Machine-learning estimates, not calculations

crystal, symmetry, system, theory, result
InGaZnO4, P2/m, "Na interstitial in the first coordination shell of a single Al atom replacing Zn, an ordered alloy", ML-predicted HSE06, pair binding energy for a Fermi level at the conduction band's bottom -0.39 eV
α-quartz SiO2, -, fluorine interstitial paired with interstitial lithium, ML-HSE06, binding energy of the -2 complex -0.19 eV
cubic BN, -, substitutional Be on the B sublattice paired with interstitial Co, ML-estimated HSE06, neutral-state association energy 6.05 eV
monoclinic ZrO2, P21/c, nearest-neighbor pair of Sc replacing a Zr atom and substitutional C on the Zr sublattice, ML-estimated HSE06, fixed-charge binding energy (q = +3) 0.74 eV
hexagonal La2O3, -, single Sr atom replacing La in the first coordination shell of the W-on-La substitution, estimated HSE06, reaction energy gain for Sr_La(-1) + W_La(-2) → Sr_La–W_La(-3) -0.09 eV
α-SnO, P4/nmm, Hf substituting for Sn beside a Hf atom occupying a Sn site, estimated HSE06, binding energy (positive if they attract) (between neutral defects) 0.11 eV
zincite (ZnO), -, C_Zn-S_O pair, ML-predicted HSE06, equilibrium binding energy at mid-gap 0.81 eV
4H-SiC, -, As_Si-Cu_i complex, ML-HSE06, neutral binding energy 1.2 eV
β-Si3N4, -, "nearest-neighbor pair of an extra, interstitial O atom and a Ta_Si substitution", ML-estimated HSE06, binding energy of the pair in charge state -3 0.2 eV
"SiGe, ordered as zinc blende (the real alloy is random)", -, nearest-neighbor pair of a P atom occupying a Ge site and Ni on the Ge site, estimated HSE06, binding energy (positive if they attract) (Ni_Ge(-1) + P_Ge(+1) → Ni_Ge–P_Ge(0)) 0.41 eV
diamond-cubic Ge, Fd-3m, complex of As on the Ge site and substitutional Te on the Ge sublattice, ML-estimated HSE06, binding energy (positive if they attract) (As_Ge(+1) + Te_Ge(+2) → As_Ge–Te_Ge(+3)) -0.86 eV
anatase (TiO2), -, F interstitial beside Hf in place of one Ti atom, estimated HSE06, defect-pair binding energy for Hf_Ti(0) + F_i(-1) → Hf_Ti–F_i(-1) 0.1 eV